Ta2AlC on β-Ga2O3(001)
functional: ML-r2SCAN with HSE06 band edges
remark: this method failed a lab check
electron barrier: -0.06 eV

MgAg on c-BN(110)
functional: ML-r2SCAN with HSE06 band edges
remark: this method failed a lab check
electron barrier: 2.06 eV

ZrZn on InAlP2(001)
functional: ML-r2SCAN with HSE06 band edges
remark: this method failed a lab check
electron barrier: 0.96 eV

Ta2AlC on 6H-SiC(000-1)
functional: ML-r2SCAN with HSE06 band edges
remark: this method failed a lab check
electron barrier: 0.14 eV